Machine-learning estimates, not calculations

Compound; Symmetry; System; Method; Migration barrier [eV]
zincblende zinc sulfide; F-43m; Ge interstitial migration, 2+ charge state; surrogate r2SCAN meta-GGA; 1.01